Formula	Symmetry	Case	Functional	Remark	Result
rhombohedral MgTiO₃ (011̄2)/kesterite Cu₂ZnSnS₄ (100), lattice match 2	-	-	ML-r²SCAN+rVV10 with HSE06 band edges	-	valence band offset of MgTiO₃ with respect to Cu₂ZnSnS₄ -2.6 eV
melt-quenched amorphous SiTaTiOx (Si:Ta:Ti = 88:7:5)	-	-	ML-DFT (r2SCAN)	a learned potential made the glass	energy of formation per atom -2.9 eV per atom
Y₂Rh₂NiFeHg₂	Pmmm, #47	(001) face	ML-r²SCAN+rVV10	-	surface energy σ 1.5 J m-2
rock-salt AlN	-	Be dopant on an Al site (Be_Al)	ML-r²SCAN with HSE06 band edges	further charges may be stable	(0/-1) level relative to the valence band maximum 0.4 eV
Tl₃Y₂GaO₉	Cc, #9	-	ML-r²SCAN+U, with HSE06's ε∞	-	static dielectric constant κ 20
hexagonal AuSn (101̄1)/β-In₂S₃ (001) interface	-	-	ML-r²SCAN+rVV10 with HSE06 band edges	this method failed a lab check	n-type Schottky barrier height 0.1 eV
Y2C on InGaP2(001)	-	-	ML-DFT (r2SCAN)	-	interfacial energy -2.1 J m-2
mullite-type Bi₂Al₄O₉ (010)/rhombohedral SnSb₂Te₄ (0001)	-	-	ML-r²SCAN+rVV10 with HSE06 band edges	-	valence band offset of Bi₂Al₄O₉ with respect to SnSb₂Te₄ -1.9 eV